Surrogate-model predictions

ML-predicted HSE06 gives a lithium–copper defect pair (Li$_{\mathrm{Hf}}$–Cu$_{\mathrm{i}}$) in monoclinic HfO$_2$ (remark: shallow levels aren't counted) a transition level above valence band (+2/+1) of 0.74 eV.